Machine-learning estimates, not calculations

Crystal; Functional; Remark; Ideal work of separation [J/m^2]
rhombohedral Ni₃S₂ (101̄1)/rhombohedral SmSI (0001); estimated r²SCAN+rVV10; this method failed a lab check: work of separation; 0.33